Q: What does ML-DFT (r2SCAN) give for Pd2NiIn6 intermetallic (space group C2/m)?
A: The ε_2 at 1 eV excluding the intraband (Drude) term is 38.0.

Q: What does ML-DFT (r2SCAN) give for Hf3Pd5Sn2Ta2Ti (space group Cm)?
A: The ε_2 at 1 eV excluding the intraband (Drude) term is 28.4.

Task: estimate the ML-DFT (r2SCAN) result for TmPdZn intermetallic (space group Pnma).
Answer: ε_2 at 1 eV excluding the intraband (Drude) term 40.7

Q: What does ML-DFT (r2SCAN) give for CaMgAu2Zn2 (space group P-3m1)?
A: The ε_2 at 1 eV excluding the intraband (Drude) term is 18.9.

Q: What does ML-DFT (r2SCAN) give for manganese sulfide (Mn17S18) (space group R-3m)?
A: The ε_2 at 1 eV excluding the intraband (Drude) term is 7.0.

Q: What does ML-DFT (r2SCAN) give for Lu2Pd2Pb intermetallic (space group P4/mbm)?
A: The ε_2 at 1 eV excluding the intraband (Drude) term is 36.3.

Task: estimate the ML-DFT (r2SCAN) result for CoRh4Ti5 intermetallic (space group P4/mmm).
Answer: ε_2 at 1 eV excluding the intraband (Drude) term 28.2

Q: What does ML-DFT (r2SCAN) give for SbTb3Te (space group Cmcm)?
A: The ε_2 at 1 eV excluding the intraband (Drude) term is 19.0.

Task: estimate the ML-DFT (r2SCAN) result for yttrium scandium molybdenum carbide (YScMo2C3) (space group Cm).
Answer: ε_2 at 1 eV excluding the intraband (Drude) term 29.3

Q: What does ML-DFT (r2SCAN) give for CaAu2Ga2 intermetallic (space group P4/nmm)?
A: The ε_2 at 1 eV excluding the intraband (Drude) term is 36.3.

Task: estimate the ML-DFT (r2SCAN) result for Pd15Sc4Si2Y3 (space group Cmcm).
Answer: ε_2 at 1 eV excluding the intraband (Drude) term 34.2

Task: estimate the ML-DFT (r2SCAN) result for Sr2PtAl3Sb4 (space group P-4m2).
Answer: ε_2 at 1 eV excluding the intraband (Drude) term 13.8

Q: What does ML-DFT (r2SCAN) give for TaMn5Zn6 intermetallic (space group Immm)?
A: The ε_2 at 1 eV excluding the intraband (Drude) term is 36.0.

Task: estimate the ML-DFT (r2SCAN) result for YRhPdAl intermetallic (space group F-43m).
Answer: ε_2 at 1 eV excluding the intraband (Drude) term 18.5

Task: estimate the ML-DFT (r2SCAN) result for Nb10ZnSi5 (space group I422).
Answer: ε_2 at 1 eV excluding the intraband (Drude) term 40.6

Task: estimate the ML-DFT (r2SCAN) result for PdPt9Zn2 intermetallic (space group P4/mmm).
Answer: ε_2 at 1 eV excluding the intraband (Drude) term 63

Task: estimate the ML-DFT (r2SCAN) result for niobium zirconium boride (NbZrB2) (space group Pnma).
Answer: ε_2 at 1 eV excluding the intraband (Drude) term 25.1

Task: estimate the ML-DFT (r2SCAN) result for Nb6Pt4Ru3Si3 (space group C2/c).
Answer: ε_2 at 1 eV excluding the intraband (Drude) term 44.5

Task: estimate the ML-DFT (r2SCAN) result for Sc5Cu2Ga5 (space group C2/m).
Answer: ε_2 at 1 eV excluding the intraband (Drude) term 32.4

Task: estimate the ML-DFT (r2SCAN) result for NbSbV6 (space group Fm-3m).
Answer: ε_2 at 1 eV excluding the intraband (Drude) term 57

Task: estimate the ML-DFT (r2SCAN) result for Pd4AgAu5 intermetallic (space group P4/mmm).
Answer: ε_2 at 1 eV excluding the intraband (Drude) term 25.7

Task: estimate the ML-DFT (r2SCAN) result for Ge4IrN2Pd3 (space group P-4m2).
Answer: ε_2 at 1 eV excluding the intraband (Drude) term 23.0

Task: estimate the ML-DFT (r2SCAN) result for CoRuPd (space group R-3m).
Answer: ε_2 at 1 eV excluding the intraband (Drude) term 80

Q: What does ML-DFT (r2SCAN) give for Mg2Zn2Al3 intermetallic (space group C2/m)?
A: The ε_2 at 1 eV excluding the intraband (Drude) term is 52.7.

Q: What does ML-DFT (r2SCAN) give for ZnRhRuIr intermetallic (space group Pmmm)?
A: The ε_2 at 1 eV excluding the intraband (Drude) term is 75.

Q: What does ML-DFT (r2SCAN) give for iridium magnesium silicide (IrMg3Si4) (space group Pm)?
A: The ε_2 at 1 eV excluding the intraband (Drude) term is 18.8.

Q: What does ML-DFT (r2SCAN) give for BaHf2In18LaMn2 (space group P6/mmm)?
A: The ε_2 at 1 eV excluding the intraband (Drude) term is 55.4.

Task: estimate the ML-DFT (r2SCAN) result for La13Ag2 (space group P-1).
Answer: ε_2 at 1 eV excluding the intraband (Drude) term 53.9

Q: What does ML-DFT (r2SCAN) give for Ta3WIr4 intermetallic (space group Pmmm)?
A: The ε_2 at 1 eV excluding the intraband (Drude) term is 17.6.

Q: What does ML-DFT (r2SCAN) give for PrIr4As12 (space group Im-3)?
A: The ε_2 at 1 eV excluding the intraband (Drude) term is 6.4.

Task: estimate the ML-DFT (r2SCAN) result for barium nickel vanadium germanide (Ba2NiV3Ge4) (space group P21/c).
Answer: ε_2 at 1 eV excluding the intraband (Drude) term 20.5

Q: What does ML-DFT (r2SCAN) give for RhIrGa2 intermetallic (space group Pmmm)?
A: The ε_2 at 1 eV excluding the intraband (Drude) term is 20.9.